A fitted model's guesses for materials that may not exist (not simulated directly).

ML-HSE06 hybrid DFT run on BaNb2O4 in Pbcn finished: predicted band gap E_g = 1.6 eV
ML-HSE06 hybrid DFT run on KTlYInSe4 in P2/m finished: predicted band gap E_g = 0.9 eV
ML-HSE06 hybrid DFT run on Al2CS in I-42d finished: predicted band gap E_g = 2.5 eV
ML-HSE06 hybrid DFT run on SrCa2ScSe4 in P2/m finished: predicted band gap E_g = 0.0 eV
ML-HSE06 hybrid DFT run on Ba9Bi4Br2O23 in P-31m finished: predicted band gap E_g = 2.1 eV
ML-HSE06 hybrid DFT run on NaTi2N3 in Cmcm finished: predicted band gap E_g = 1.3 eV
ML-G0W0 with spin-orbit coupling run on Lu2W3O12 in Pbcn finished: predicted band gap E_g = 7.5 eV
ML-HSE06 hybrid DFT run on ZnGa12H12 in I4/mcm finished: predicted band gap E_g = 1.6 eV